Estimates, from a fitted model

Table. ML-estimated maximum zone-centre phonon frequency [cm^-1].
BaSeS₂ | 400
Ca2MgAs2 | 290
SrCr₀.₈Mo₀.₂O₄ | 980
Cu₂P₂SrO₇ | 1200
Fe₀.₉₂Ga₁.₀₈O₃ | 700
Pb₀.₃₉₆Ge₀.₀₀₄Sn₀.₄In₀.₂Te (Fm3̄m, no. 225) | 45
Sr₂Fe₀.₈₉Ni₀.₁₁TeO₆ | 760
Mg₂As₁.₅P₀.₅O₇ | 1100
HoCd₆Ge₈ (R3̄, no. 148) | 230
Cs₂ReH₉ | 2000
LuNbSe₄ | 270
CaIr₀.₁₃Pt₀.₈₇O₃ | 660
Rh0.3Zr4.7S2 | 330
Mg0.1Zn0.9Se (P63mc) | 300
CsNaF₃ | 390
FeTiSO₆ | 1200
NbRhTe₄ | 260
La₆Ti₂O₅Se₈ | 530
EuCoO₃ | 630
Ca₂Mo₃O₈ | 780
Fe₂Se₂Pb₂OF₂ | 430
LuAgSb₂ | 160
Sr₄InCN₅ | 1600
Ca₄Sm₃Nb₇O₂₆ | 860
Cu3S2F4 (I4/mmm) | 580
SrSnS₃ | 340
Gd₃S₄ | 310
InN2I3 | 1000
AlBi₆H₃S₃O₂₁ | 1800
GdAlPt | 280
Sr₂Cu₅Cl₁₄ | 330
SSi₆ | 530